Estimated by a model fitted to DFT

ML-predicted HSE06 gives a Ba atom occupying a W site paired with a Cu atom at an interstitial site in bulk 2H-WSe2 a binding energy associated with Ba_W(-2) + Cu_i(0) → Ba_W–Cu_i(-2) of 0.89 eV.

ML-predicted HSE06 predicts that Ga in place of one O atom next to Sc at a Hf site in HfZrO4 (Pc) (an ordered alloy) has a binding energy (positive if they attract) (Ga_O(0) + Sc_Hf(-1) → Ga_O–Sc_Hf(-1)) of 0.38 eV.

estimated HSE06 predicts that Cu substituting for Hf and a single Hf vacancy side by side in monoclinic HfO2 (P21/c) (remark: shallow levels aren't counted) has a transition level for -2/-3 relative to the VBM of 2.21 eV.

surrogate HSE06 gives a complex of interstitial Zn and interstitial Zn at nearest-neighbour separation in wurtzite ZnO (P63mc) a defect-pair binding energy for Zn_i(+2) + Zn_i(+2) + 2 e⁻ → Zn_i–Zn_i(+2) of -0.53 eV.

ML-predicted HSE06 predicts that In at a site normally held by Ga and the Ga_O substitutional defect side by side in β-Ga2O3 (remark: shallow levels aren't counted) has a ε(0/-1) referenced to the valence band edge of 3.36 eV.

ML-estimated r2SCAN predicts that Nb_int with charge +1 in BN (P63/mmc) (hexagonal) has a diffusion barrier of 0.34 eV.

ML-HSE06 gives chromium migration by the interstitial mechanism in Ge (Fd-3m) (diamond-cubic, charge +3) a rate-limiting migration barrier of 0.95 eV.

surrogate HSE06 gives the B_Ca substitutional defect adjacent to an extra K atom between lattice sites in CaF2 (Fm-3m) a binding energy of the complex formed via B_Ca(-2) + K_i(-1) → B_Ca–K_i(-3) of 2.06 eV.